We used a machine-learned model to estimate what the named method would give for every value below; these are not calculations or measurements. Some random noise has been added.

In the ML-predicted HSE description of diamond-cubic Ge containing an extra copper atom between lattice sites attached to a cluster of one Ga substituted next to a vacancy, the sequential binding energy (energy with which the preformed neutral cluster holds one further neutral interstitial) is about 2.9 eV.
The entry for vanadium substituting for silicon adjacent to lanthanum substituting for silicon in zinc-blende SiGe (F-43m, an ordered alloy) records the ML-predicted HSE E_b (energy cost of separating the pair) for neutral pair from neutral constituents as about 1.7 eV.
The ML-predicted HSE pairing energy (neutral defects, > 0 is attractive) for the copper-fluorine pair (Cu_i–F_Si) in silicon-I is 2.50 eV.
Based on ML-predicted HSE, the binding energy of the added interstitial for an extra tantalum atom between lattice sites bound to a dopant-vacancy complex of composition AlV in diamond cubic Si (Fd3̄m) (remark: all defects neutral) is estimated at about 2.4 eV.
We consider interstitial fluorine added to a vacancy with one Sb on neighbouring lattice sites in diamond-cubic Ge, for which the ML-predicted HSE trap binding energy (last interstitial only, all species neutral, positive if trapped) is 2.09 eV.
Our ML-predicted HSE estimate of the binding energy (positive if they attract) (between neutral defects) for substitutional S adjacent to substitutional Ga (S$_{\mathrm{Si}}$–Ga$_{\mathrm{Si}}$) in Si-I is 2.3 eV.
With ML-predicted HSE, the association energy (energy released on pairing) for neutral defects for a defect pair of a manganese substitutional on germanium and a nitrogen substitutional on silicon (MnGe–NSi) in zinc-blende Si0.5Ge0.5 (ordered alloy phase) is 2.1 eV.
This section concerns Zn on Ge's site next to interstitial Sc in zinc-blende SiGe (F-43m, an ordered alloy), whose E$_{bind}$ (neutral pair from neutral constituents, positive means attraction) in ML-predicted HSE is 2.28 eV.
The binding energy (positive if they attract) (between neutral defects) that ML-predicted HSE assigns to Nb incorporated on the Ge sublattice neighboring S incorporated on the Ge sublattice (Nb_Ge–S_Ge) in zinc-blende Si0.5Ge0.5 (atomically ordered alloy) is 0.73 eV.
